Machine-learning estimates, not calculations

[estimated DFT-HSE06] monoclinic HfO2 [P21/c], Si on O's site next to interstitial vanadium (V, which isn't a vacancy) (remark: shallow levels aren't counted): transition level above valence band (+6/+3) = 2.01 eV
[estimated DFT-r2SCAN] indium monophosphide, diffusion of interstitial tungsten, q=+3: migration barrier = 1.61 eV
[estimated DFT-r2SCAN] zircon-type hafnium(IV) silicate [No. 141], diffusion of interstitial rhenium, q=+2: migration barrier = 1.3 eV
[surrogate DFT-HSE06] zinc monoxide, (Ge_Zn + Li_Zn) complex: binding energy (positive if they attract) (Fermi level at mid-gap) = 1.1 eV
[ML-DFT-HSE06] rhombohedral yttrium oxide fluoride [No. 166], diffusion of interstitial silicon, q=-2: migration barrier = 1.65 eV
[ML-estimated DFT-HSE06] aluminium arsenide, diffusion of interstitial gallium, q=+3: migration barrier = 1.19 eV
[ML-estimated DFT-HSE06] tetragonal zirconium(IV) oxide [No. 137], diffusion of interstitial cadmium, q=+2: migration barrier = 1.79 eV
[estimated DFT-HSE06] alpha-quartz SiO2 [P3221], Sn on Si's site next to interstitial K (remark: shallow levels aren't counted): transition level above valence band (+1/-1) = 4.98 eV
[estimated DFT-r2SCAN] rhombohedral lanthanum aluminium oxide [No. 167], diffusion of interstitial bromine, q=+1: migration barrier = 1.55 eV
[ML-DFT-HSE06] HfZrO4 [Pc], Ag on Hf's site next to Ta on Hf's site, an ordered alloy (remark: shallow levels aren't counted): transition level above valence band (-1/-2) = 1.64 eV
[estimated DFT-HSE06] A-type lanthanum sesquioxide, (Be_La + F_O) complex: binding energy (positive if they attract) (Fermi level at mid-gap) = 0.52 eV
[ML-DFT-HSE06] TiO2 [P42/mnm], I migration by the vacancy mechanism, rutile, on O's site, paired with a vacancy of O, charge +3: migration barrier = 2.11 eV
[estimated DFT-HSE06] tetragonal strontium titanium trioxide, (C_Sr + F_O) complex: binding energy (positive if they attract) (C_Sr(-2) + F_O(+1) → C_Sr–F_O(-1)) = 0.32 eV
[ML-estimated DFT-HSE06] 2H-WSe2 [P63/mmc], interstitial Co next to interstitial Cr: binding energy (positive if they attract) (Co_i(+1) + Cr_i(+1) → Co_i–Cr_i(+2)) = -0.18 eV
[ML-estimated DFT-HSE06] zircon-type ZrSiO4, (Cu_Zr + Sc_Zr) complex (remark: shallow levels aren't counted): transition level above valence band (-1/-2) = 1.2 eV
[surrogate DFT-r2SCAN] gallium monophosphide, diffusion of interstitial gold, q=+1: migration barrier = 0.51 eV
[ML-predicted DFT-HSE06] theta-aluminum(III) oxide [No. 12], (Be_Al + La_Al) complex: binding energy (positive if they attract) (Be_Al(0) + La_Al(0) → Be_Al–La_Al(0)) = 0.82 eV
[surrogate DFT-HSE06] wurtzite GaN [P63mc], interstitial C next to interstitial H (remark: shallow levels aren't counted): transition level below conduction band (0/-1) = 0.03 eV
[ML-predicted DFT-HSE06] cubic scandium sesquioxide [No. 206], (Re_Sc + Cr_i) complex: binding energy (positive if they attract) (Re_Sc(+1) + Cr_i(+1) → Re_Sc–Cr_i(+2)) = 0.54 eV
[estimated DFT-HSE06] wurtzite AlN [P63mc], Fe on Al's site next to Mg on Al's site: binding energy (positive if they attract) (Fe_Al(-1) + Mg_Al(-1) → Fe_Al–Mg_Al(-2)) = -0.5 eV
[estimated DFT-HSE06] 2H-moly disulfide, (Ta_Mo + Ta_Mo) complex: binding energy (positive if they attract) (Ta_Mo(-1) + Ta_Mo(-1) + h⁺ → Ta_Mo–Ta_Mo(-1)) = -0.18 eV
[surrogate DFT-HSE06] cubic zinc monosulfide, (P_Zn + W_Zn) complex (remark: shallow levels aren't counted): transition level above valence band (+3/+2) = 1.07 eV
[ML-DFT-HSE06] bixbyite In2O3 [Ia-3], Be on In's site next to a vacancy of O: binding energy (positive if they attract) (Be_In(-1) + v_O(+2) → Be_In–v_O(+1)) = 1.74 eV
[ML-DFT-HSE06] elemental silicon, (Ga_Si + Mg_Si) complex (remark: shallow levels aren't counted): transition level above valence band (+1/0) = 0.09 eV
[ML-predicted DFT-HSE06] indium gallium zinc oxide [No. 10], (Ag_Zn + Va_In) complex, alloy in an ordered configuration: binding energy (positive if they attract) (between neutral defects) = 0.81 eV
[ML-predicted DFT-HSE06] zinc-blende GeSi, (C_Ge + F_i) complex, alloy in an ordered configuration (remark: shallow levels aren't counted): transition level above valence band (+1/-1) = 0.53 eV
[surrogate DFT-HSE06] C [Fd-3m], Mg on C's site next to interstitial F: binding energy (positive if they attract) (Fermi level at the valence band's top) = 3.48 eV
[surrogate DFT-HSE06] 4H-carborundum, (Ga_Si + In_Si) complex: binding energy (positive if they attract) (Ga_Si(0) + In_Si(0) → Ga_Si–In_Si(0)) = 0.27 eV
[ML-DFT-HSE06] gallium monoarsenide, (Se_As + Va_Ga) complex (remark: shallow levels aren't counted): transition level above valence band (0/-1) = 0.23 eV
[ML-estimated DFT-HSE06] germanium, (Te_Ge + Li_i) complex: binding energy (positive if they attract) (Fermi level at the conduction band's bottom) = 0.06 eV
[ML-predicted DFT-HSE06] zinc-blende boron monoarsenide, (Mn_B + Ti_B) complex (remark: shallow levels aren't counted): transition level above valence band (+1/0) = 1.03 eV
[surrogate DFT-HSE06] InGaAs2 [P-4m2], Sn migration by the interstitial mechanism, ordered zinc-blende, charge +4: migration barrier = 1.56 eV